Estimated by a model fitted to DFT

Task: estimate the ML-estimated r2SCAN+rVV10 result for P21/m Nb2Se3(10-1) on Pbcn Mo2C(010).
Answer: work of separation 1.9 J/m^2